A fitted model's guesses (not first-principles results)

ML-r²SCAN run on triclinic Bi2AlScO6 (P1, no. 1) finished: electron mass (along c) = 0.40 m_e
ML-r²SCAN run on tetragonal GaAcSrO4 (I4mm, no. 107) finished: electron mass (along c) = 0.63 m_e
ML-r²SCAN run on hexagonal Nb4Rb6Si9Ge5O41 (P6_3/m, no. 176) finished: electron mass (along c) = 1.23 m_e
ML-r²SCAN run on monoclinic NaYN4H8 (Cc, no. 9) finished: electron mass (along c) = 0.48 m_e
ML-r²SCAN run on rhombohedral Zr6Na7F31 (R-3, no. 148) finished: electron mass (along c) = 24.7 m_e
ML-r2SCAN+rVV10 run on monoclinic O13H11Al (Pc, no. 7) finished: electron mass (along c) = 7.3 m_e
ML-r²SCAN run on triclinic Cu11BO8 (P-1, no. 2) finished: electron mass (along c) = 1.84 m_e
ML-r²SCAN run on triclinic PaRa3O6 (P1, no. 1) finished: electron mass (along c) = 8.0 m_e